Approximate values from a learned model for known or invented materials:

With ML-r2SCAN, we obtain for Si11As7 (P2/m, No. 10) an elastic anisotropy index Aᵁ of 4.
With ML-r2SCAN, we obtain for Na2HTeSeO5F3 (P21/c, No. 14) an elastic anisotropy index Aᵁ of 0.6.
With ML-r2SCAN+rVV10, we obtain for tin ditelluride (SnTe2) (P21/c, No. 14) an elastic anisotropy index Aᵁ of 3.
Calculations on ordered Sr0.5Ca0.5Sn3 (P-6m2, No. 187) with ML-r2SCAN yield an elastic anisotropy index Aᵁ of 1.3.
With ML-r2SCAN, we obtain for HoNiSn (Pnma) an elastic anisotropy index Aᵁ of 0.4.
Calculations on Cu7Au4Y3 (Pc, No. 7) with ML-r2SCAN yield an elastic anisotropy index Aᵁ of 0.5.
Calculations on Ta6ZrC3S6 (Pc, No. 7) with ML-r2SCAN yield an elastic anisotropy index Aᵁ of 0.5.
With ML-r2SCAN+rVV10, we obtain for HfAg2Ca2Se5 (C2/m, No. 12) an elastic anisotropy index Aᵁ of 1.0.
With ML-r2SCAN, we obtain for ScMgPd2Zn2 (P-3m1) an elastic anisotropy index Aᵁ of 1.0.
Calculations on Hf4C2LaS (P-6m2, No. 187) with ML-r2SCAN yield an elastic anisotropy index Aᵁ of 0.12.
Calculations on PdCu3ZnV (Cmmm, No. 65) with ML-r2SCAN yield an elastic anisotropy index Aᵁ of 1.9.
With ML-r2SCAN, we obtain for AuRu4GeS2 (P-6m2, No. 187) an elastic anisotropy index Aᵁ of 0.7.
Calculations on SrCaV5O12 (C2) with ML-r2SCAN+U yield an elastic anisotropy index Aᵁ of 0.8.
With ML-r2SCAN+U, we obtain for VCsP2O7 (P21/c, No. 14) an elastic anisotropy index Aᵁ of 0.6.
Calculations on CaGa3Hf2 (Cmmm, No. 65) with ML-r2SCAN yield an elastic anisotropy index Aᵁ of 1.3.
With ML-r2SCAN, we obtain for Zn3Rh4Ge (P4/mmm, No. 123) an elastic anisotropy index Aᵁ of 0.13.